# Values estimated by a neural network for real and hypothetical materials (not first-principles results)

With ML-DFT (r2SCAN), we obtain for Sr2Ag5Al3 (Ibam) an elastic constant (C13) of 48 GPa.

With ML-r²SCAN+rVV10, we obtain for Mn2TiTe6 (C2/m) an elastic constant (C13) of 21 GPa.

Calculations on Nb10Mo (C2/m) with ML-DFT (r2SCAN) yield an elastic constant (C13) of 146 GPa.

Calculations on MnZn2Ga2P4 (I-42m) with ML-r²SCAN+rVV10 yield an elastic constant (C13) of 60 GPa.

With ML-DFT (r2SCAN), we obtain for V3Mo2NbC6 (Pmmm) an elastic constant (C13) of 183 GPa.

With ML-DFT (r2SCAN), we obtain for La5Sn3Si (P63/mcm) an elastic constant (C13) of 32 GPa.

With ML-r²SCAN+U, we obtain for Sc2MnFeO6 (P21/c) an elastic constant (C13) of 128 GPa.

With ML-DFT (r2SCAN), we obtain for MgTiCo2 (P4/mmm) an elastic constant (C13) of 55 GPa.

Calculations on Ti7Zn (R-3m) with ML-DFT (r2SCAN) yield an elastic constant (C13) of 65 GPa.

With ML-DFT (r2SCAN), we obtain for Ca12Sc3Cr3Ga2Ni4 (P3m1) an elastic constant (C13) of 19 GPa.

Calculations on Zr8Zn6InGa (P-1) with ML-DFT (r2SCAN) yield an elastic constant (C13) of 74 GPa.

Calculations on SrIr3Zn2 (Amm2) with ML-DFT (r2SCAN) yield an elastic constant (C13) of 108 GPa.

With ML-r²SCAN+rVV10, we obtain for Si8H2Cu2O6 (R-3) an elastic constant (C13) of 20 GPa.

Calculations on MnNi3Ge2 (P-3m1) with ML-DFT (r2SCAN) yield an elastic constant (C13) of 99 GPa.

Calculations on NaInP2O7 (P21) with ML-DFT (r2SCAN) yield an elastic constant (C13) of 37 GPa.

With ML-r²SCAN+rVV10, we obtain for Ga2S3 (Imm2) an elastic constant (C13) of 23 GPa.

Calculations on Sc6Ga10Fe2Pd (R-3m) with ML-DFT (r2SCAN) yield an elastic constant (C13) of 53 GPa.

With ML-DFT (r2SCAN), we obtain for Ba2CaTlIn2GaO8 (I4mm) an elastic constant (C13) of 64 GPa.

Calculations on LaHfNbGe2 (I-4m2) with ML-DFT (r2SCAN) yield an elastic constant (C13) of 71 GPa.

Calculations on KNaSb2H4S2O6 (P21) with ML-DFT (r2SCAN) yield an elastic constant (C13) of 12 GPa.

Calculations on Sr8Al (I4/mmm) with ML-DFT (r2SCAN) yield an elastic constant (C13) of 10 GPa.

With ML-DFT (r2SCAN), we obtain for Y20As3PSe8O6 (R-3m) an elastic constant (C13) of 61 GPa.

With ML-DFT (r2SCAN), we obtain for BaCaMgIn (P-3) an elastic constant (C13) of 13 GPa.

Calculations on Y2IrCdAl4 (Cmcm) with ML-DFT (r2SCAN) yield an elastic constant (C13) of 58 GPa.

Calculations on Sr4HfGaPt5Au2 (I-4) with ML-DFT (r2SCAN) yield an elastic constant (C13) of 65 GPa.

With ML-DFT (r2SCAN), we obtain for Mg3Ti (Imm2) an elastic constant (C13) of 27 GPa.

Calculations on BaTiVCr2TeO12 (P21/c) with ML-DFT (r2SCAN) yield an elastic constant (C13) of 60 GPa.

Calculations on Sr4V2O9 (P63/m) with ML-DFT (r2SCAN) yield an elastic constant (C13) of 52 GPa.

With ML-DFT (r2SCAN), we obtain for CaY2Cu (P4/mmm) an elastic constant (C13) of 24 GPa.

With ML-r²SCAN+rVV10, we obtain for La6B2Se3S (C2/m) an elastic constant (C13) of 48 GPa.

Calculations on PdMnRh4Ga2 (P4/mmm) with ML-DFT (r2SCAN) yield an elastic constant (C13) of 178 GPa.

With ML-DFT (r2SCAN), we obtain for Mg(HSeO3)2 (P21/c) an elastic constant (C13) of 22 GPa.